Properties predicted by machine learning for materials that may not exist (not calculations)

NdOI (#166), Cl_i center by an ML model of the study of a defect (r2SCAN+rVV10, against HSE06's band edges) (remark: further charges may be stable) => defect formation energy at mid-gap under the most favorable growth conditions 2.62 eV
zinc disulfide (ZnS2) (#58), H_i center by an ML model of the study of a defect (r2SCAN, against HSE06's band edges) (remark: further charges may be stable) => defect formation energy at mid-gap under the most favorable growth conditions 1.24 eV
Zn3SeS2 (#4), H_i center, in the growth that favours it most by ML-r2SCAN with HSE06 band edges (remark: further charges may be stable) => E_form (EF at midgap) 2.04 eV
ZnBeO2 (#29), H_i center by an ML model of the study of a defect (r2SCAN, against HSE06's band edges) (remark: further charges may be stable) => defect formation energy at mid-gap under the most favorable growth conditions 1.23 eV